Estimates, from a fitted model

Columns: ML-estimated thermal conductivity κ [W/m·K]; ML-estimated bulk modulus [GPa]; ML-estimated volume per atom [Å³]
Bi2Cd2Ba 1.20, 36.8, 32
Mn3Ge2Se6 2.73, 37.6, 23
Hf3Zr3Sb4 6.7, 110, 22
Rb0.75K0.25IF4 0.66, 17.7, 19.1
Mn0.9499Bi0.0501 4.25, 116, 13.2
LiBr0.85I0.15 0.98, 24.8, 22
cobalt oxyfluoride 9.6, 83, 10.5
NbCu3Se0.09S3.91 3.77, 43.2, 20
AlCa3Sb3 (P2_1/c, no. 14) 1.53, 40.9, 30
Mn0.97Fe0.02Mg0.005C0.85N0.15O3 3.42, 97, 10.8
TmH3Cl6 1.12, 12.9, 22
ZrSbN 12.4, 113, 17.4
Ge0.96Ti0.04S2 3.44, 21.1, 25
Ge3Ni2 33.8, 135, 14.4
MoNiGaP3 7.3, 140, 15.0
Mg2Ge0.09Si0.91 4.82, 55, 21
Au2KSe3I (F-43m, no. 216) 0.465, 19.5, 29
NdB1.6Mn2.4 7.8, 118, 13.7
Hf2NiSe4 1.50, 74, 21
CeOIrSe2 2.03, 102, 19.1
KTm(TeO4)2 2.86, 83, 14.0
Sb3S8 1.77, 17.4, 25
EuSe0.85S0.15 2.26, 52, 29
CaNa2Si4O10 1.97, 66, 13.1
CuInTe0.84S1.16 (I-42d, no. 122) 3.05, 56, 24
Ag12Sb4S13 0.322, 27.3, 22
Tm6Ge2Pt6O25 3.24, 203, 11.6
ZnLaKTe3 (Cmcm, no. 63) 0.90, 20.1, 35
Mn3Al3As5 4.37, 56, 20
CsLaGe2O6 1.66, 60, 16.9
Pb0.58Sn0.42S 0.51, 41.1, 25
PdGeAs3 8.0, 84, 19.9